Machine-learning estimates for real and hypothetical materials.

ML-r2SCAN+rVV10 run on a-Si₀.₇₅Al₀.₂₅OxNy (N/(N+O) = 0.39) (remark: a learned potential made the glass) finished: mass density = 2.77 g/cm³
ML-r2SCAN+rVV10 run on a-Ta₀.₆₁Nb₀.₂₇Zr₀.₁₂O₂.₄₄ (remark: a learned potential made the glass) finished: mass density = 6.38 g/cm³
ML-r2SCAN+rVV10 run on a-Si₀.₆₂Al₀.₂Ca₀.₁₈OxNy (N/(N+O) = 0.33) (remark: a learned potential made the glass) finished: mass density = 2.81 g/cm³
ML-r2SCAN+rVV10 run on a-Ge₂₆S₆₇Se₇ (remark: a learned potential made the glass) finished: mass density = 2.66 g/cm³
ML-r2SCAN+rVV10 run on a-Sb₂₅Se₅₅Sr₂₀ (remark: a learned potential made the glass) finished: mass density = 5.03 g/cm³
ML-r2SCAN run on a-B₁₇Fe₅₆Si₂₇ (remark: a learned potential made the glass) finished: mass density = 6.33 g/cm³
ML-r2SCAN+rVV10 run on amorphous Si69B23Ti8 oxide (remark: a learned potential made the glass) finished: mass density = 2.20 g/cm³
ML-r2SCAN+rVV10 run on amorphous Si76P14Ni10 oxide (remark: a learned potential made the glass) finished: mass density = 2.40 g/cm³
ML-r2SCAN+rVV10 run on amorphous Te46Ta40Si14 oxynitride with 50% N (remark: a learned potential made the glass) finished: mass density = 6.54 g/cm³
ML-r2SCAN+rVV10 run on a-Al₀.₅₃Hf₀.₄₇OxNy (N/(N+O) = 0.37) (remark: a learned potential made the glass) finished: mass density = 6.84 g/cm³
ML-r2SCAN+rVV10 run on a-Zn₀.₃₉Sn₀.₂₉Zr₀.₂₅Ga₀.₀₇O₁.₅₇₅ (remark: a learned potential made the glass) finished: mass density = 5.89 g/cm³
ML-r2SCAN+rVV10 run on amorphous In40Zn30Mg18Ga12 oxide (remark: a learned potential made the glass) finished: mass density = 5.78 g/cm³